Rough figures, taken from calculations and perturbed at random

approximate HSE06 gives a strontium atom occupying a hafnium site beside carbon replacing an oxygen atom in monoclinic HfO2 (P21/c) a E(-3/-4) − E_VBM of 3.9 eV.